Estimates for ideal, clean interfaces

| Crystal | Method | Remark | Work of separation per unit area [J/m²] |
|---|---|---|---|
| Ag5SbS4(110) on lithium hydroxide (001) | ML-estimated r2SCAN+rVV10 | - | 0.18 |
| NdZn(111) on beryllium silicon nitride (010) | ML-estimated r2SCAN+rVV10 | this method failed a lab check: work of separation | 2.11 |
| P63/mcm Sc5Ge3(0001) on Pm-3m TiRe(111) | ML-estimated r2SCAN+rVV10 | - | 4.63 |
| 1T'-MoTe2(001) on yttrium dihydride (111) | ML-estimated r2SCAN+rVV10 | - | 1.31 |
| P4/nmm ZrSiSe(001) on C2221 Y3TaO7(100) | ML-estimated r2SCAN+rVV10 | this method failed a lab check: work of separation | 0.42 |
| Cu3Al(100) on VRh3(111) | ML-estimated r2SCAN+rVV10 | - | 4.53 |
| R-3m NaScO2(0001) on Fm-3m HfO2(111) | ML-estimated r2SCAN+rVV10 | - | 0.53 |
| cobalt aluminide (110) on thorium monophosphide (100) | ML-estimated r2SCAN+rVV10 | - | 2.29 |
| calcium iodide (0001) on rhombohedral lanthanum aluminate (01-12) | ML-estimated r2SCAN+rVV10 | - | 0.29 |
| boron subarsenide (01-12) on gallium(II) sulfide (0001) | ML-estimated r2SCAN+rVV10 | - | 0.95 |
| Fm-3m Ag(111) on R3c BiFeO3(11-20) | ML-estimated r2SCAN+rVV10 | this method failed a lab check: work of separation | 0.91 |
| LaMg3(100) on cubic germanium telluride (100) | ML-estimated r2SCAN+rVV10 | this method failed a lab check: work of separation | 1.76 |
| Pnnm Ti2Se(100) on R-3 Mo3Te4(10-11) | ML-estimated r2SCAN+rVV10 | - | 1.78 |
| lanthanum dihydride (110) on V3S(110) | ML-estimated r2SCAN+rVV10 | - | 1.62 |
| cubic cadmium selenide (110) on tribarium silicate (112) | ML-estimated r2SCAN+rVV10 | - | 0.68 |
| zirconium ditelluride (0001) on Ti5Si4(100) | ML-estimated r2SCAN+rVV10 | - | 1.46 |